Estimates for ideal, clean interfaces

MgGeN2(100) with a LaCd(100) overlayer by estimated r2SCAN+rVV10 (remark: this method failed a lab check: work of separation) => separation work 2.59 J m-2
MgAl2Se4(0001) with a ZnSiAs2(110) overlayer by estimated r2SCAN+rVV10 => separation work 0.18 J m-2
Ir(110) with a LaMg3(111) overlayer by estimated r2SCAN+rVV10 => separation work 4.45 J m-2
WC(11-20) with a HoRh(100) overlayer by estimated r2SCAN+rVV10 => separation work 4.42 J m-2
Lu(0001) with a Hf3Te2(001) overlayer by estimated r2SCAN+rVV10 => separation work 1.63 J m-2
CuSbS2(001) with a SiS2(110) overlayer by estimated r2SCAN+rVV10 => separation work 0.22 J m-2
Al(111)/Al-terminated 211 MAX-type Ta2AlC(0001) by estimated r2SCAN+rVV10 (remark: this method has passed no lab check, and failed one on pairs that react) => ideal work of separation (W_sep) 2.37 J m-2
TiAl3(101) with a Nb5Te4(110) overlayer by estimated r2SCAN+rVV10 => separation work 1.58 J m-2
YPt2(110) with a SrRuO3(100) overlayer by estimated r2SCAN+rVV10 => separation work 3.59 J m-2
RuAl(110) with an Ag(100) overlayer by estimated r2SCAN+rVV10 => separation work 2.86 J m-2
Y(0001) on MgSiN2(100) (β-NaFeO2 structure) by estimated r2SCAN+rVV10 (remark: this method failed its lab check) => ideal work of separation (W_sep) 2.47 J m-2
AgScO2(01-12) with a V3Si(110) overlayer by estimated r2SCAN+rVV10 (remark: this method failed a lab check: work of separation) => separation work 3.01 J m-2
Cu3Au(100) with a Hf5Te4(110) overlayer by estimated r2SCAN+rVV10 => separation work 1.84 J m-2
LiGa(100) with a LaMg3(100) overlayer by estimated r2SCAN+rVV10 => separation work 1.66 J m-2
Bi3Se4(0001) with a PrB6(111) overlayer by estimated r2SCAN+rVV10 => separation work 0.52 J m-2
BeO2H2(001) with an Ag2O(110) overlayer by estimated r2SCAN+rVV10 => separation work 0.77 J m-2